{"compound": "Be4B deposited on AlGaN2 (000-1)", "method": "ML-r2SCAN with HSE06 band edges", "remark": "this method failed a lab check", "electron barrier height [eV]": 1.4}
{"compound": "ZrCu5 deposited on Si (110), with Ga segregation", "method": "ML-r2SCAN with HSE06 band edges", "remark": "this method failed a lab check", "electron barrier height [eV]": 0.4}
{"compound": "Er5Ga3 deposited on AlN (0001)", "method": "ML-r2SCAN with HSE06 band edges", "remark": "this method failed a lab check; 4f levels left out", "electron barrier height [eV]": 2.3}
{"compound": "ScNi2 deposited on H-terminated diamond (100)", "method": "ML-r2SCAN with HSE06 band edges", "remark": "this method failed a lab check", "electron barrier height [eV]": 3.8}
{"compound": "YSn3 deposited on N-terminated diamond (100)", "method": "ML-r2SCAN with HSE06 band edges", "remark": "this method failed a lab check", "electron barrier height [eV]": 3.4}
{"compound": "Zr2Cu deposited on Ge (111)", "method": "ML-r2SCAN with HSE06 band edges", "remark": "this method failed a lab check", "electron barrier height [eV]": 0.5}
{"compound": "Hf5Ge3 on F-terminated diamond(001)", "method": "ML-r2SCAN with HSE06 band edges", "remark": "this method failed a lab check", "electron barrier height [eV]": 0.5}
{"compound": "ScPd3 deposited on Ga2AsSb (001)", "method": "ML-r2SCAN with HSE06 band edges", "remark": "this method failed a lab check", "electron barrier height [eV]": 0.1}